Approximate values from a learned model for possibly hypothetical materials (not first-principles results)

| formula | method | remark | result |
|---|---|---|---|
| KTaO3/SrSnO3 heterojunction grown on KNbS3(001) | an ML model of a dielectric-dependent hybrid with spin–orbit coupling | this method failed a lab check | barrier height for electrons going from KTaO3 to SrSnO3 0.41 eV |
| CaSnO3/BaGe0.75Ti0.25O3 heterojunction grown on PbTiO3(001) | an ML model of a dielectric-dependent hybrid with spin–orbit coupling | this method failed a lab check | barrier height for electrons going from CaSnO3 to BaTi0.25Ge0.75O3 -0.94 eV |
| LaGaO3/PbHfO3 heterojunction grown on LaInO3(001) | an ML model of a dielectric-dependent hybrid with spin–orbit coupling | this method failed a lab check | barrier height for electrons going from LaGaO3 to PbHfO3 -0.90 eV |
| LaAl0.75Sc0.25O3/CaHfO3 on SrTiO3(001) | an ML model of a dielectric-dependent hybrid with spin–orbit coupling | this method failed a lab check | barrier height for electrons going from LaAl0.75Sc0.25O3 to CaHfO3 0.28 eV |
| LaIn0.75Al0.25O3/SrZrO3 heterojunction grown on LaScO3(001) | an ML model of a dielectric-dependent hybrid with spin–orbit coupling | this method failed a lab check | barrier height for electrons going from LaAl0.25In0.75O3 to SrZrO3 -0.11 eV |
| SrSnO3/Pb0.5Ca0.5SnO3 heterojunction grown on LSAT(001) | an ML model of a dielectric-dependent hybrid with spin–orbit coupling | this method failed a lab check | barrier height for electrons going from SrSnO3 to Ca0.5Pb0.5SnO3 0.30 eV |
| BaTi0.25Zr0.75O3/BiLu0.75In0.25O3 heterojunction grown on CaZrO3(001) | an ML model of a dielectric-dependent hybrid with spin–orbit coupling | this method failed a lab check | barrier height for electrons going from BaZr0.75Ti0.25O3 to BiIn0.25Lu0.75O3 0.54 eV |
| NaSb0.75Ta0.25O3/KNbO3 heterojunction grown on Sr0.5Pb0.5HfO3(001) | an ML model of a dielectric-dependent hybrid with spin–orbit coupling | this method failed a lab check | barrier height for electrons going from NaTa0.25Sb0.75O3 to KNbO3 -0.05 eV |
| β-Al1.25In0.5Ga0.25O3/β-Al0.25In0.5Ga1.25O3 on β-In0.5Al1.5O3(001) | an ML model of a dielectric-dependent hybrid with spin–orbit coupling | this method failed a lab check | barrier height for electrons going from β-Al1.25In0.5Ga0.25O3 to β-Al0.25In0.5Ga1.25O3 -0.60 eV |
| β-Ga1.5Al0.5O3/β-InLuO3 heterojunction grown on β-Al0.25Ga1.75O3(−201) | an ML model of a dielectric-dependent hybrid with spin–orbit coupling | this method failed a lab check | barrier height for electrons going from β-Al0.5Ga1.5O3 to β-InLuO3 -0.08 eV |
| Pb0.5Sr0.5ZrO3/BiIn0.75Sc0.25O3 heterojunction grown on PbHf0.5Ge0.5O3(001) | an ML model of a dielectric-dependent hybrid with spin–orbit coupling | this method failed a lab check | barrier height for electrons going from Sr0.5Pb0.5ZrO3 to BiSc0.25In0.75O3 -0.64 eV |
| β-Al0.25In0.5Ga1.25O3/β-Ga2O3 on β-AlGaO3(001) | an ML model of a dielectric-dependent hybrid with spin–orbit coupling | this method failed a lab check | barrier height for electrons going from β-Al0.25In0.5Ga1.25O3 to β-Ga2O3 0.30 eV |
| Pb0.5Sr0.5TiO3/YLuO3 heterojunction grown on K0.5Na0.5NbO3(001) | an ML model of a dielectric-dependent hybrid with spin–orbit coupling | this method failed a lab check | barrier height for electrons going from Sr0.5Pb0.5TiO3 to YLuO3 3.28 eV |
| β-Al1.25In0.25Ga0.5O3/β-Ga0.5Al1.5O3 heterojunction grown on β-Al0.5In0.25Ga1.25O3(001) | an ML model of a dielectric-dependent hybrid with spin–orbit coupling | this method failed a lab check | barrier height for electrons going from β-Al1.25In0.25Ga0.5O3 to β-Al1.5Ga0.5O3 0.57 eV |
| PbTiO3/KNbO3 heterojunction grown on LSAT(001) | an ML model of a dielectric-dependent hybrid with spin–orbit coupling | this method failed a lab check | barrier height for electrons going from PbTiO3 to KNbO3 -0.59 eV |
| KTaO3/KSb0.5Ta0.5O3 heterojunction grown on SrTiO3(001) | an ML model of a dielectric-dependent hybrid with spin–orbit coupling | this method failed a lab check | barrier height for electrons going from KTaO3 to KTa0.5Sb0.5O3 1.26 eV |
| β-In0.5Al0.5GaO3/β-Al0.25In0.5Ga1.25O3 heterojunction grown on β-Ga2O3(010) | an ML model of a dielectric-dependent hybrid with spin–orbit coupling | this method failed a lab check | barrier height for electrons going from β-Al0.5In0.5GaO3 to β-Al0.25In0.5Ga1.25O3 -0.19 eV |
| Y0.5La0.5GaO3/KNbO3 heterojunction grown on La0.5Y0.5AlO3(001) | an ML model of a dielectric-dependent hybrid with spin–orbit coupling | this method failed a lab check | barrier height for electrons going from La0.5Y0.5GaO3 to KNbO3 -2.99 eV |
| KTaO3/LaGa0.5Al0.5O3 heterojunction grown on LaScO3(001) | an ML model of a dielectric-dependent hybrid with spin–orbit coupling | this method failed a lab check | barrier height for electrons going from KTaO3 to LaAl0.5Ga0.5O3 1.70 eV |
| Ba0.5Pb0.5Sn0.75Ti0.25O3/CaHfO3 heterojunction grown on LaScO3(001) | an ML model of a dielectric-dependent hybrid with spin–orbit coupling | this method failed a lab check | barrier height for electrons going from Ba0.5Pb0.5Sn0.75Ti0.25O3 to CaHfO3 2.13 eV |
| β-Al0.5In0.25Ga1.25O3/β-Ga1.5Al0.5O3 heterojunction grown on β-Al1.5In0.25Ga0.25O3(010) | an ML model of a dielectric-dependent hybrid with spin–orbit coupling | this method failed a lab check | barrier height for electrons going from β-Al0.5In0.25Ga1.25O3 to β-Al0.5Ga1.5O3 0.31 eV |
| β-Al1.25Ga0.75O3/β-Al0.5In0.5GaO3 on β-AlGaO3(−201) | an ML model of a dielectric-dependent hybrid with spin–orbit coupling | this method failed a lab check | barrier height for electrons going from β-Al1.25Ga0.75O3 to β-Al0.5In0.5GaO3 -1.10 eV |
| SrHfO3/BaSn0.5Hf0.5O3 heterojunction grown on SrSnO3(001) | an ML model of a dielectric-dependent hybrid with spin–orbit coupling | this method failed a lab check | barrier height for electrons going from SrHfO3 to BaHf0.5Sn0.5O3 0.37 eV |
| NaTaO3/PbZrO3 heterojunction grown on YScO3(001) | an ML model of a dielectric-dependent hybrid with spin–orbit coupling | this method failed a lab check | barrier height for electrons going from NaTaO3 to PbZrO3 0.04 eV |
| β-Al1.25In0.5Ga0.25O3/β-In0.5Al1.5O3 heterojunction grown on β-Ga2O3(010) | an ML model of a dielectric-dependent hybrid with spin–orbit coupling | this method failed a lab check | barrier height for electrons going from β-Al1.25In0.5Ga0.25O3 to β-Al1.5In0.5O3 0.42 eV |
| KSb0.25Ta0.75O3/YLuO3 heterojunction grown on YInO3(001) | an ML model of a dielectric-dependent hybrid with spin–orbit coupling | this method failed a lab check | barrier height for electrons going from KTa0.75Sb0.25O3 to YLuO3 2.99 eV |
| β-AlGaO3/β-Al1.5In0.25Ga0.25O3 on β-Al1.5In0.5O3(001) | an ML model of a dielectric-dependent hybrid with spin–orbit coupling | this method failed a lab check | barrier height for electrons going from β-AlGaO3 to β-Al1.5In0.25Ga0.25O3 -0.03 eV |
| β-Al0.5In0.5GaO3/β-Al0.75Ga1.25O3 on β-Al0.75In0.5Ga0.75O3(010) | an ML model of a dielectric-dependent hybrid with spin–orbit coupling | this method failed a lab check | barrier height for electrons going from β-Al0.5In0.5GaO3 to β-Al0.75Ga1.25O3 0.75 eV |
| LaSc0.5Al0.5O3/BiGa0.5Al0.5O3 heterojunction grown on LaAlO3(001) | an ML model of a dielectric-dependent hybrid with spin–orbit coupling | this method failed a lab check | barrier height for electrons going from LaAl0.5Sc0.5O3 to BiAl0.5Ga0.5O3 -2.09 eV |
| BiSc0.25Al0.75O3/BiGaO3 heterojunction grown on LaScO3(001) | an ML model of a dielectric-dependent hybrid with spin–orbit coupling | this method failed a lab check | barrier height for electrons going from BiAl0.75Sc0.25O3 to BiGaO3 0.26 eV |
| Ba0.5Sr0.5Zr0.25Sn0.75O3/Sr0.5Ba0.5TiO3 heterojunction grown on Sr0.5Pb0.5Hf0.5Ti0.5O3(001) | an ML model of a dielectric-dependent hybrid with spin–orbit coupling | this method failed a lab check | barrier height for electrons going from Ba0.5Sr0.5Zr0.25Sn0.75O3 to Ba0.5Sr0.5TiO3 -1.15 eV |
| Ba0.5Ca0.5Hf0.25Ti0.75O3/KNbO3 heterojunction grown on AgTa0.25Nb0.75O3(001) | an ML model of a dielectric-dependent hybrid with spin–orbit coupling | this method failed a lab check | barrier height for electrons going from Ba0.5Ca0.5Hf0.25Ti0.75O3 to KNbO3 -0.69 eV |